Machine-learning estimates, not calculations

At the ML-hybrid DFT (HSE06) level, Fe hopping between interstitial positions in diamond-cubic silicon (charge state +2) shows a migration barrier of 0.84 eV.